Compound & Symmetry & Case & Functional & Phonon thermal conductivity parallel to c [W/(m·K)] \\
\hline
K$_2$C$_2$O$_4$·H$_2$O & C2/c & T/K = 300 & ML-r²SCAN & 1.02 \\
Ga$_2$Al$_4$Mg$_2$Ca$_4$O$_{15}$ & P$\bar{4}$m2 & T/K = 300 & ML-r²SCAN & 3.01 \\
BaGe$_2$P$_2$ & P4$_2$mc & T/K = 300 & ML-r2SCAN+rVV10 & 2.20 \\
NiS & P4$_2$/m & T/K = 300 & ML-r²SCAN & 23.6 \\